Q: What does ML-r2SCAN+rVV10 give for MgPd(100) on top of ZnGa₂S₄(100)?
A: The shortest distance across is 2.29 Å.

Task: estimate the ML-r²SCAN result for AuAgTeSe₃ (space group P2₁/m) (at 300 K).
Answer: isochoric heat capacity 1.54 MJ/(m³ K)

Q: What does ML-r²SCAN give for V₃SiIn₂ (space group Cmmm)?
A: The largest spin moment within a sphere is 1.72 μB.

Task: estimate the ML-r2SCAN+U shifted to the HSE06 gap result for Mg₂GeO₃ (space group I4/mmm).
Answer: onset of direct absorption at 1 per μm 2.59 eV

Q: What does ML-r2SCAN+U+rVV10 shifted to the HSE06 gap give for C2H18MnN2O12Se2 (space group P-1)?
A: The birefringence at long wavelengths is 0.050.

Q: What does ML-GW (G₀W₀@r2SCAN) give for CrO₃ (space group Cmcm)?
A: The predicted least direct gap with spin-orbit coupling is 3.50 eV.

Q: What does ML-r²SCAN give for La3PdPt2 (space group Cmmm)?
A: The colour CIELAB (L*) is 76.9.

Task: estimate the ML-r²SCAN result for IrRuMnV (space group F4̄3m).
Answer: interband ε2 (0.75 eV) 44.5